Machine-learning estimates, not calculations

Calculations on tetragonal Zr2Ni (211)/cubic Ca (100) with ML-predicted r2SCAN+rVV10 yield a work per unit area to separate the interface into two free surfaces of 1.86 J m-2. With ML-predicted r2SCAN+rVV10, we obtain for hexagonal SrPd5 (0001)/cubic SiC2N4 (111) (remark: this method failed a lab check: work of separation) a work per unit area to separate the interface into two free surfaces of 1.42 J m-2.